Estimates, from a fitted model

ML-estimated highest optical mode frequency [cm⁻¹]:
GeAs4S8: 436
Ba3V2Se4S16: 507
NaCa3HoSe5 (sodium calcium holmium selenide): 225
NiIn1.6Ga0.4S4 (nickel indium gallium sulfide): 425
Cs2AsFO2: 782
GaZn2SbO6: 747